This document contains no calculations or measurements, only machine-learned estimates of what each named method would give. Some random noise has been added.

Going by ML-predicted r2SCAN, the interfacial segregation energy (energy at the preferred interface site, taking the semiconductor interior as zero) for the Sn_Si substitutional defect at the plane of contact between Ta2B (relaxed from COD 1511330) and Si (001) (remark: an idealized interface) should be -0.1 eV.
What does ML-predicted r2SCAN give for the segregation energy (negative when the best interface site is more stable than a site inside the semiconductor) of B at an interstitial site located at the Si (001)/TaMoN boundary (remark: an idealized interface)? -4.17 eV.
This section concerns H at an interstitial site at the boundary between Si (001) and a film of Nb3Ge (remark: an idealized interface), whose interfacial segregation energy in ML-predicted r2SCAN is -2.07 eV.
Result for one Se atom in place of a host Ge atom at the junction of ZrSi (FeB type) and Ge (111) (remark: an idealized interface), ML-predicted r2SCAN level, energy of segregation (dopant at the optimal interface site minus dopant in the semiconductor): -3.5 eV.
In the ML-predicted r2SCAN description of the Ir2Si (Co2Si type)/SiGe (001) heterointerface hosting S substituting for Si (remark: an idealized interface), the energy of segregation (dopant at the optimal interface site minus dopant in the semiconductor) is -1.58 eV.
The segregation energy (minimum dopant energy over interface sites minus its energy within the semiconductor) for the AuGa/SiGe (001) interface with Cr at an interstitial site (remark: an idealized interface), according to ML-predicted r2SCAN, is -1.50 eV.
When one vanadium atom in an interstitial position at an interface site in the NbO/Si (111) stack (remark: an idealized interface) is treated with ML-predicted r2SCAN, the segregation energy (negative when the best interface site is more stable than a site inside the semiconductor) is -1.65 eV.
For a system consisting of N on the Si sublattice placed at the amorphous Y2O3-on-Si (001) interface (remark: an idealized interface; a learned potential made the glass), the ML-predicted r2SCAN interfacial segregation energy is -2.1 eV.
Going by ML-predicted r2SCAN, the interfacial dopant segregation energy for one H atom in an interstitial position at the plane of contact between Ca5Ge3 and Si (110) (remark: an idealized interface) should be -1.5 eV.
